{"compound": "TaTi13N9", "space_group": "Fm-3m", "method": "ML-PBEsol+SOC", "electrical resistivity at 300 K [uOhm cm]": 53}
{"compound": "cubic AgMg₃S₄", "space_group": "Pm-3m", "method": "ML-r2SCAN meta-GGA", "electrical resistivity at 300 K [uOhm cm]": 31.9}
{"compound": "KCu2Te2", "space_group": "I4/mmm", "method": "ML-r2SCAN meta-GGA", "electrical resistivity at 300 K [uOhm cm]": 36.3}
{"compound": "SrCa2Ag15", "space_group": "P4/m", "method": "ML-DFT (PBEsol)", "electrical resistivity at 300 K [uOhm cm]": 7.7}
{"compound": "monoclinic Li₃Sn", "space_group": "Cm", "method": "ML-PBEsol+SOC", "electrical resistivity at 300 K [uOhm cm]": 33.8}
{"compound": "monoclinic Y₄NiPd₃", "space_group": "Pm", "method": "ML-DFT (PBEsol)", "electrical resistivity at 300 K [uOhm cm]": 26.2}
{"compound": "hexagonal Mn₃Bi₂Sb", "space_group": "P6₃/mmc", "method": "ML-r2SCAN meta-GGA", "electrical resistivity at 300 K [uOhm cm]": 38.4}
{"compound": "orthorhombic Y₄Al₃Si", "space_group": "Imm2", "method": "ML-r2SCAN meta-GGA", "electrical resistivity at 300 K [uOhm cm]": 62}